Properties predicted by machine learning for known or invented materials (not calculations).

We ran ML-r2SCAN+rVV10 on Fe12Ga4Nb2Ba6Si9 (No. 107) and found that its shear modulus is 31.7 GPa.